Machine-learning estimates, not calculations

formula & method & remark & result \\
\hline
BaI₂(100)/cubic ZnS(100) junction & ML-estimated r2SCAN+rVV10 & - & separation work 0.91 J m-2 \\
AuZn(100)/CaMg₂N₂(0001) junction & ML-estimated r2SCAN+rVV10 & this method failed a lab check: work of separation & separation work 1.47 J m-2 \\
Pa-3 MgSe2(100) on P4/nmm PbClF(001) & ML-estimated r2SCAN+rVV10 & - & separation work 0.25 J m-2 \\
hexagonal BN(0001)/As₂Se₃(010) junction & ML-estimated r2SCAN+rVV10 & - & separation work 0.25 J m-2 \\
Au(100)/Cs(100) junction & ML-estimated r2SCAN+rVV10 & - & separation work 1.29 J m-2 \\
MnSb(101̄0)/ZnAl₂S₄(110) junction & ML-estimated r2SCAN+rVV10 & this method failed a lab check: work of separation & separation work 0.73 J m-2 \\
Zr(0001)/Nb-terminated NbB₂(0001) interface & ML-estimated r2SCAN+rVV10 & this method has passed no lab check, and failed one on pairs that react & ideal work of separation (W_sep) 4.58 J m-2 \\
Ir(111) on MoB(112) (α-MoB structure) & ML-estimated r2SCAN+rVV10 & this method has passed no lab check, and failed one on pairs that react & ideal work of separation (W_sep) 4.97 J m-2 \\
Imm2 Cu2SnTe3(010) on Pnnm RuSb2(010) & ML-estimated r2SCAN+rVV10 & this method failed a lab check: work of separation & separation work 1.12 J m-2 \\
Hf₃AlN(021)/Pt₂Ge₃(201) junction & ML-estimated r2SCAN+rVV10 & - & separation work 3.46 J m-2 \\
Fe₄N(111)/Pd₁₃Te₃(111) junction & ML-estimated r2SCAN+rVV10 & - & separation work 3.5 J m-2 \\
ZrAl₃(001)/HgF₂(100) junction & ML-estimated r2SCAN+rVV10 & this method failed a lab check: work of separation & separation work 3.91 J m-2 \\